Td-WTe₂/HfS₂ monolayer contact / ML-r2SCAN+rVV10 with HSE06 band edges (remark: this method failed a lab check) / electron barrier height 0.24 eV
tetragonal Ga₃Fe₄CoGe₈ [I4̄m2] / ML-vdW-DF-cx / estimated energy band gap 0.00 eV
amorphous Te₀.₈₈La₀.₁₂O₁.₉₄ / an ML model of a learned potential / volumetric mass density 4.88 g/cm³
trigonal MgCo₂AsSb [P3] / ML-r²SCAN / free-carrier plasma frequency 2.13 eV
amorphous silicon strontium oxynitride (Sr/(Si+Sr) = 0.41, N/(N+O) = 0.34) / ML-r²SCAN (remark: a learned potential made the glass) / formation energy per atom -2.45 eV atom⁻¹
Ni₂Ga₃ deposited on AlN(0001̄) / ML-r²SCAN / interfacial energy 2.15 J m⁻²
AlAs₀.₄₃₇₅P₀.₀₆₂₅Sb₀.₅/AlP heterojunction on Zn₀.₆₂₅Cd₀.₃₇₅Se(001) / ML-HSE06 with spin–orbit coupling (remark: this method failed a lab check) / electron barrier from AlAs₀.₄₃₇₅P₀.₀₆₂₅Sb₀.₅ into AlP -0.59 eV
Fe3C-type Pd₃Si / ML-HSE / formation energy from the elements -0.65 eV atom⁻¹
Ag3Mn on amorphous HfO2 / ML-r²SCAN (remark: a learned potential made the glass; this method failed a lab check) / gate electrode EWF 4.02 eV
Rb3Ca2PtO6 [C2/m], (100) surface / an ML model of the study of adsorption in HSE06 (starting from r2SCAN's structures) / E_ad of Cl using HSE06 -0.82 eV
rhombohedral Mn₂CrMgTe₆ [R3] / ML-r²SCAN (remark: without LO-TO splitting) / highest optical phonon frequency at Γ 220 cm⁻¹
Nb6CrGa16Co12 [P2/c] / ML-r²SCAN / formation energy from the elements -0.24 eV atom⁻¹
trigonal Ce₂Mg₇ [P3̄m1] / ML-r²SCAN / estimated energy band gap 0.00 eV
amorphous Te₀.₄₅Sb₀.₂₈As₀.₂₇ / ML-r2SCAN with HSE06's shift (remark: a learned potential made the glass; this method failed a lab check) / estimated optical band gap (Tauc) 0.59 eV
Cu2Sn5Al [Pbam] / ML-r²SCAN / ρ(300 K) 19.5 μΩ·cm
NaSbO3/Y0.5Bi0.5Al0.25Sc0.75O3 on SrTiO3(001) / an ML model of a dielectric-dependent hybrid with spin–orbit coupling (remark: this method failed a lab check) / hole barrier from NaSbO₃ into Y₀.₅Bi₀.₅Al₀.₂₅Sc₀.₇₅O₃ -1.82 eV
amorphous boron hafnium oxynitride (Hf/(B+Hf) = 0.07, N/(N+O) = 0.34) / ML-r2SCAN with HSE06's shift (remark: a learned potential made the glass; this method failed a lab check) / estimated optical band gap (Tauc) 4.98 eV
InF3 [R-3c] / ML-r²SCAN / CBM effective mass 0.51 m0
triclinic La₁₂Lu₃Cu₉Pt₁₂Pb [P1] / ML-r²SCAN / compression modulus 85 GPa
monoclinic C₆H₆NO₆PZn [P2₁/m] / ML-r2SCAN+rVV10 / CBM effective mass 6.6 m0
orthorhombic radium carbonate (RaCO₃) [Pnma], (101)-oriented surface / ML-r²SCAN / ionization potential 4.86 eV
amorphous Zr75Te25 oxide / ML-r2SCAN+rVV10 (remark: a learned potential made the glass) / volumetric mass density 5.42 g/cm³
Cd0.75Mg0.25S0.9375Te0.0625/Al0.375Ga0.625As0.375Sb0.625 on InP0.8125Sb0.1875(001) / ML-HSE06 with spin–orbit coupling (remark: this method failed a lab check) / hole barrier from Cd₀.₇₅Mg₀.₂₅S₀.₉₃₇₅Te₀.₀₆₂₅ into Al₀.₃₇₅Ga₀.₆₂₅As₀.₃₇₅Sb₀.₆₂₅ -1.54 eV
P6₃/mmc GaS(0001)/Fm3̄m KI(100) / ML-r2SCAN+rVV10 (remark: this method failed a lab check) / work of separation 0.18 J m⁻²